Machine-learning estimates, not calculations

the Pm-3m ScPt(111)/Pm-3m LaPd₃(100) interface was studied in surrogate r2SCAN+rVV10, where its work of interfacial separation equals 3.37 J/m^2. Within surrogate r2SCAN+rVV10, P6/mmm SrAg5(0001) on Fm-3m Ag(100) is found to have a work of interfacial separation of 2.14 J/m^2. Within surrogate r2SCAN+rVV10, MgF₂(100) (rutile structure) with an Os(0001) overlayer (remark: this method failed a lab check: a work of adhesion's change between two substrates) is found to have a work of separation (WoS) of 0.51 J/m^2. I4/mmm In(101) on P-31c Ti6O(0001) was studied in surrogate r2SCAN+rVV10, where its work of interfacial separation equals 2.8 J/m^2. the Fm-3m Co₂MnSi(111)/Fd-3m LaRh₂(111) interface was studied in surrogate r2SCAN+rVV10, where its work of interfacial separation equals 3.21 J/m^2. the P2₁/m TaSe₃(10-2)/Immm K₂PtS₂(001) interface was studied in surrogate r2SCAN+rVV10 (remark: this method failed a lab check: work of separation), where its work of interfacial separation equals 0.47 J/m^2. NiGe(111) (MnP structure) with a La(001) overlayer was studied in surrogate r2SCAN+rVV10 (remark: this method has passed no lab check, and failed one on pairs that react), where its work of separation (WoS) equals 2.73 J/m^2. the Pnnm InS(100)/Fm-3m Li₃Sb(110) interface was studied in surrogate r2SCAN+rVV10, where its work of interfacial separation equals 0.84 J/m^2. Within surrogate r2SCAN+rVV10, the P6₃/mmc Zr(0001)/R-3m As(0001) interface is found to have a work of interfacial separation of 1.94 J/m^2. Within surrogate r2SCAN+rVV10, the Pm-3m ThTe(110)/P2₁3 RuSi(110) interface (remark: this method failed a lab check: work of separation) is found to have a work of interfacial separation of 2.53 J/m^2. Within surrogate r2SCAN+rVV10, YVO₄(110) (zircon structure) with a Zr(0001) overlayer (remark: this method failed a lab check: a work of adhesion's change between two substrates) is found to have a work of separation (WoS) of 2.28 J/m^2. Within surrogate r2SCAN+rVV10, the Pmc2₁ InGaN₂(100) [wurtzite (11-20)]/F-43m ZnSe(100) interface is found to have a work of interfacial separation of 1.6 J/m^2. Pm-3n W(111) on P-3m1 SrZn2P2(0001) was studied in surrogate r2SCAN+rVV10 (remark: this method failed a lab check: work of separation), where its work of interfacial separation equals 3.38 J/m^2. Within surrogate r2SCAN+rVV10, C2/m BaBiO3(001) on P-3m1 Mg3Nb6O11(0001) is found to have a work of interfacial separation of 2.44 J/m^2. the P6₃/mmc Hf(0001)/Pnma IrSi(010) interface was studied in surrogate r2SCAN+rVV10, where its work of interfacial separation equals 5.27 J/m^2. Within surrogate r2SCAN+rVV10, the F-43m GaSb(110)/P2₁2₁2₁ BeO₂H₂(001) interface is found to have a work of interfacial separation of 0.46 J/m^2.